Estimates for ideal, clean interfaces

Compound; Method; Remark; Interfacial work of separation [J m⁻²]
cubic ErSb(100)/tetragonal Nb5Si3(100) interface; ML-r2SCAN+rVV10; -; 2.2
orthorhombic CaAg(001)/tetragonal Nb5Te4(100) interface; ML-r2SCAN+rVV10; -; 0.83
cubic Ir(110)/orthorhombic Au2O3(010) interface; ML-r2SCAN+rVV10; this method failed a lab check: work of separation; 3.46
CuZn(110) on YOF(0001) (rhombohedral oxyfluoride structure); ML-r2SCAN+rVV10; this method failed a lab check: a work of adhesion's change between two substrates; 0.38
fcc Cu(110)/bcc Li(110) interface; ML-r2SCAN+rVV10; -; 2.2
orthorhombic RuB2(100)/hexagonal Ta4AlC3(0001) interface; ML-r2SCAN+rVV10; -; 4.86
orthorhombic ZnSb(100)/cubic Si(110) interface; ML-r2SCAN+rVV10; -; 1.45
antifluorite Ir2P(110)/sulvanite-type Cu3VSe4(110) interface; ML-r2SCAN+rVV10; this method failed a lab check: work of separation; 1.43
Mo(110) on Ti5Si3(10−10) (Mn5Si3 structure); ML-r2SCAN+rVV10; this method has passed no lab check, and failed one on pairs that react; 4.61
rhombohedral LiPb(10-11)/hexagonal Ru(10-10) interface; ML-r2SCAN+rVV10; -; 2.64
monoclinic CoGe(001)/trigonal BaSb2O6(11-20) interface; ML-r2SCAN+rVV10; this method failed a lab check: work of separation; 1.73
B2 HoRh(111)/hexagonal Sc5Si3(0001) interface; ML-r2SCAN+rVV10; -; 3.61
Pm-3m ScPt3(110) on Pnnm InS(101); ML-r2SCAN+rVV10; this method failed a lab check: work of separation; 2.04
hexagonal LaSeF(10-10)/triclinic Nb2Se9(010) interface; ML-r2SCAN+rVV10; -; 0.47
La(111)–AlN(10−10) interface; ML-r2SCAN+rVV10; this method failed its lab check; 2.37
β-W(111)/trigonal CaCd2P2(0001) interface; ML-r2SCAN+rVV10; this method failed a lab check: work of separation; 3.03
C2/c LaNbO4(010) on Pna21 CdP2(110); ML-r2SCAN+rVV10; -; 0.65
hexagonal NiSb(10-10)/hexagonal Ti(10-11) interface; ML-r2SCAN+rVV10; -; 3.2
trirutile MgSb2O6(100)/NaCl-type LuN(100) interface; ML-r2SCAN+rVV10; -; 1.71
monoclinic Bi2In4S9(001)/tetragonal Cu2S(100) interface; ML-r2SCAN+rVV10; -; 0.69
Sn(100)–NbSi2(0001) interface; ML-r2SCAN+rVV10; this method has passed no lab check, and failed one on pairs that react; 1.86
TiSi2(010) [Cmcm]/orthorhombic MgGeN2(100) interface; ML-r2SCAN+rVV10; this method failed a lab check: work of separation; 2.3
I4/mcm CuAl2(110) on I4/m Ba2CaWO6(001); ML-r2SCAN+rVV10; this method failed a lab check: work of separation; 1.59
orthorhombic Pt2Ge3(201)/MoSi2-type TaNi2(001) interface; ML-r2SCAN+rVV10; -; 3.48